Estimated by a model fitted to DFT

Calculations on orthorhombic Bi2S3(100) covered by hexagonal YGa2(10-11) with surrogate r2SCAN+rVV10 (remark: this method failed a lab check: work of separation) yield a work of separation of 1.11 J/m².
Calculations on Fm-3m YB12(110) on Pm-3m YbIn(110) with surrogate r2SCAN+rVV10 yield a work of separation of 3.04 J/m².
Calculations on Fm-3m HfC(100) on P4/mmm SrNb4O6(001) with surrogate r2SCAN+rVV10 yield a work of separation of 1.23 J/m².
With surrogate r2SCAN+rVV10, we obtain for rhombohedral RbDyO2(10-14) covered by cubic LiZn(110) (remark: this method failed a lab check: work of separation) a work of separation of 0.88 J/m².
With surrogate r2SCAN+rVV10, we obtain for Fm-3m Na2Se(111) on F-43m ZnTe(110) a work of separation of 0.22 J/m².
Calculations on cubic Li2Se(111) covered by tetragonal Co2B(110) with surrogate r2SCAN+rVV10 (remark: this method failed a lab check: work of separation) yield a work of separation of 1.73 J/m².
With surrogate r2SCAN+rVV10, we obtain for tetragonal NiSi3P4(100) covered by monoclinic TaON(100) a work of separation of 1.2 J/m².
Calculations on orthorhombic SnWO4(010) covered by hexagonal LaGa2(0001) with surrogate r2SCAN+rVV10 (remark: this method failed a lab check: work of separation) yield a work of separation of 2.07 J/m².
Calculations on rhombohedral NaNO3(11-20) covered by cubic ScSe(100) with surrogate r2SCAN+rVV10 (remark: this method failed a lab check: work of separation) yield a work of separation of 1 J/m².
Calculations on tetragonal Hf2Ge(211) covered by tetragonal In(001) with surrogate r2SCAN+rVV10 yield a work of separation of 2.17 J/m².
With surrogate r2SCAN+rVV10, we obtain for cubic FeCo(110) covered by tetragonal Gd2BiO2(101) a work of separation of 1.87 J/m².
Calculations on rhombohedral RbTbSe2(11-20) covered by orthorhombic CaAg(010) with surrogate r2SCAN+rVV10 (remark: this method failed a lab check: work of separation) yield a work of separation of 0.89 J/m².